Mg3SbN in P63/mmc, at 300 K by ML-r2SCAN+rVV10 → median lifetime (heat carriers) 6.0 ps
Sr2Ga2GeO7 in No. 13, at 300 K by ML-DFT (r2SCAN) → median lifetime (heat carriers) 8.8 ps
Cs2LiLaI6 in P-3m1, at 300 K by ML-r2SCAN+rVV10 → median lifetime (heat carriers) 3.46 ps
Cu2InO4 in No. 88, at 300 K by ML-DFT (r2SCAN) → median lifetime (heat carriers) 12.7 ps
ZrTaBiSb2O11 in No. 1, at 300 K by ML-DFT (r2SCAN) → median lifetime (heat carriers) 7.5 ps
Gd2CuB4O10 in No. 14, at 300 K by ML-DFT (r2SCAN) → median lifetime (heat carriers) 19.3 ps
HfZrCu2Sb2S8 in No. 74, at 300 K by ML-DFT (r2SCAN) → median lifetime (heat carriers) 15.5 ps
Li6La2B4Mo2P2O23 in No. 12, at 300 K by ML-DFT (r2SCAN) → median lifetime (heat carriers) 6.6 ps
RbAuF4 in No. 140, at 300 K by ML-DFT (r2SCAN) → median lifetime (heat carriers) 5.1 ps
Rb2Cu2TiTe4 in No. 132, at 300 K by ML-DFT (r2SCAN) → median lifetime (heat carriers) 11.8 ps
Na12Li3ZnNi3F23 in No. 2, at 300 K by ML-r2SCAN+U → median lifetime (heat carriers) 4.7 ps
CaBr2 in No. 189, at 300 K by ML-r2SCAN+rVV10 → median lifetime (heat carriers) 2.62 ps